These calculated values have been blurred a little, so none is exact.

The table lists the approximate DFT-r2SCAN upper-bound estimate of the three-dimensional migration energy barrier for O migration by the vacancy mechanism in MoS2 (P63/mmc, bulk 2H, on S's site, paired with a vacancy of S, charge 0) (remark: At the highest saddle the closed shell isn't the lowest electronic state; If the spin changes on the way, to 2 unpaired electrons, the barrier in r2SCAN could be as low as 2.74 eV; If the spin changes on the way, to 2 unpaired electrons, the barrier in HSE06 could be as low as 2.54 eV) as 5.96 eV.
For reference, the approximate DFT-r2SCAN upper-bound estimate of the three-dimensional migration energy barrier for interstitial phosphorus (P$_{i}$) diffusion in orthorhombic yttrium trifluoride (singly negative) is 0.81 eV.
What does approximate DFT-r2SCAN give for the upper-bound estimate of the three-dimensional migration energy barrier of interstitial aluminum (Al$_{i}$) diffusion in zircon-type hafnium orthosilicate (triply positive)? 1.82 eV.
Question: For diffusion of the Sr$_{Zr}$-V$_{Zr}$ complex in monoclinic zirconium oxide (net charge -6) (remark: The guest and the vacancy have formal charges of one sign, so they may repel, and be kept together only by the definition), what is the two-dimensional migration barrier ΔE$_{m}$ in the (1 0 0) plane (upper limit) in approximate DFT-r2SCAN? Answer: 3.25 eV.
Estimated upper-bound estimate of the three-dimensional migration energy barrier for Fe migration by the interstitial mechanism in Ga2O3 (C2/m, β-phase, charge +3, unpaired electrons: 5) (approximate DFT-r2SCAN): about 1.30 eV.
This section concerns interstitial nitrogen (N$_{i}$) diffusion in θ-aluminium oxide (singly negative), whose upper-bound estimate of the three-dimensional migration energy barrier in approximate DFT-r2SCAN is 2.86 eV.
